Machine-learning estimates for possibly hypothetical materials:

Q: What does ML-HSE06 hybrid DFT give for Cs₂LiRuF₆ (Fm3̄m)?
A: The estimated band gap is 2.7 eV.

Task: estimate the ML-HSE06 hybrid DFT result for Ba₂Ra₆SnGe₃O₁₆ (P1̄).
Answer: estimated band gap 4.8 eV